Formula	Space group	System	Method	Remark	Result
amorphous 56.2In₂O₃·25SiO₂·18.8SnO₂	-	-	ML-r²SCAN+rVV10	a learned potential made the glass	formation energy per atom -1.99 eV atom⁻¹
β-AlGaO3/β-Al0.5In0.25Ga1.25O3 on β-Al0.25In0.25Ga1.5O3(−201)	-	-	an ML model of a dielectric-dependent hybrid with spin–orbit coupling	this method failed a lab check	valence band step from the second layer to the first layer -0.28 eV
MgNa₂GeSe₄	No. 15	(111) facet	ML-r²SCAN+rVV10	-	ionization potential (IP) 4.91 eV
RhAu₂Se₄	No. 74	-	ML-r²SCAN	-	ΔE_f -0.20 eV atom⁻¹